Machine-learning estimates, not calculations

Task: estimate the surrogate r2SCAN+rVV10 result for Fm-3m Al(111) on C2/m MnPS3(001) (remark: this method failed a lab check: work of separation).
Answer: ideal work of separation 0.37 J/m2

Task: estimate the surrogate r2SCAN+rVV10 result for MnPS3(001) covered by 6H SiC(10-10).
Answer: ideal work of separation 0.95 J/m2

Q: What does surrogate r2SCAN+rVV10 give for NbAs2(10-1) covered by ZrB2(10-11)?
A: The ideal work of separation is 1.88 J/m2.

Task: estimate the surrogate r2SCAN+rVV10 result for Fm-3m Co2FeSi(100) on Pm-3m HoHg(100).
Answer: ideal work of separation 3.6 J/m2